- Ni9SnSi2 (P4/mmm): ML-r²SCAN plasmonic quality −ε1/ε2 at 633 nm 0.5
- AlZrVPt (P4mm): ML-r²SCAN plasmonic quality −ε1/ε2 at 633 nm 0.0
- Zn₄Y₂Sr (Immm, orthorhombic): ML-r²SCAN plasmonic quality −ε1/ε2 at 633 nm 1.0
- ScSe2S (Cmcm): ML-r2SCAN+rVV10 plasmonic quality −ε1/ε2 at 633 nm 2.2
- Rh₁₂SnIn₁₀Mn₅La₄ (P3, trigonal): ML-r²SCAN plasmonic quality −ε1/ε2 at 633 nm 0.1
- PtAg2Zn5 (I4/mmm): ML-r²SCAN plasmonic quality −ε1/ε2 at 633 nm 1.3
- Ga₈Sr₃Ge₃ (Immm, orthorhombic): ML-r²SCAN plasmonic quality −ε1/ε2 at 633 nm 0.2
- Cu6AlGa (Pmm2): ML-r²SCAN plasmonic quality −ε1/ε2 at 633 nm 3.4
- YB₃Pd₁₂Rh₃ (P3m1, trigonal): ML-r²SCAN plasmonic quality −ε1/ε2 at 633 nm 0.3
- Mg2Zn5Ga3 (Ibam): ML-r²SCAN plasmonic quality −ε1/ε2 at 633 nm 0.3
- ZnIr₄Sc₃ (P4/mmm, tetragonal): ML-r²SCAN plasmonic quality −ε1/ε2 at 633 nm 0.4
- Ga₄Pt₃MgY₂ (P4̄m2, tetragonal): ML-r²SCAN plasmonic quality −ε1/ε2 at 633 nm 0.7